Neural-network predictions for known or invented materials (not first-principles results)

Calculations on a BaCl2(111) slab (#225) (from the bulk band edges) with ML-DFT-r2SCAN yield a valence band maximum below the vacuum level of 7.53 eV.
Calculations on the (101) surface of Al2SiO5 (Pnnm) (from the bulk band edges) with ML-DFT-r2SCAN yield a valence band maximum below the vacuum level of 7.99 eV.
Calculations on an In2MoO6(211) slab (#136) (from the bulk band edges) with ML-DFT-r2SCAN yield a valence band maximum below the vacuum level of 7.50 eV.
With ML-DFT-r2SCAN, we obtain for the (001) surface of CaSiO3 (P21/c) (from the bulk band edges) a valence band maximum below the vacuum level of 6.59 eV.
With ML-DFT-r2SCAN, we obtain for an AgMg2AlTe4(101) slab (#121) (from the bulk band edges) a valence band maximum below the vacuum level of 5.69 eV.
Calculations on a Tl5Se2Cl(110) slab (#140) (from the bulk band edges) with ML-DFT-HSE06 yield a valence band maximum below the vacuum level of 4.15 eV.
Calculations on a Si3As2O9(100) slab (#217) (from the bulk band edges) with ML-DFT-r2SCAN yield a valence band maximum below the vacuum level of 8.04 eV.
With ML-DFT-HSE06, we obtain for the (10-14) surface of SrGe(BO3)2 (R-3) (from the bulk band edges) a valence band maximum below the vacuum level of 8.10 eV.
With ML-r2SCAN+rVV10, we obtain for an AlGaGeS(21-32) slab (#164) (from the bulk band edges) a valence band maximum below the vacuum level of 4.80 eV.
With ML-DFT-HSE06, we obtain for a SrZn2As2(01-11) slab (#164) (from the bulk band edges) a valence band maximum below the vacuum level of 3.89 eV.
With ML-DFT-HSE06, we obtain for a TiSi2O6(001) slab (#12) (from the bulk band edges) a valence band maximum below the vacuum level of 9.52 eV.
Calculations on the (100) surface of YWN3 (C2/c) (from the bulk band edges) with ML-DFT-r2SCAN yield a valence band maximum below the vacuum level of 5.21 eV.
Calculations on a Ga4Ge5Te12(101) slab (#9) (from the bulk band edges) with ML-DFT-r2SCAN yield a valence band maximum below the vacuum level of 5.13 eV.
With ML-DFT-HSE06, we obtain for a Sr3V2S8(010) slab (#12) (from the bulk band edges) a valence band maximum below the vacuum level of 6.25 eV.
Calculations on a Mn2GeSe4(110) slab (#121) (from the bulk band edges) with ML-r2SCAN+rVV10 yield a valence band maximum below the vacuum level of 6.40 eV.
With ML-DFT-r2SCAN, we obtain for a HgSc2S4(110) slab (#227) (from the bulk band edges) a valence band maximum below the vacuum level of 5.89 eV.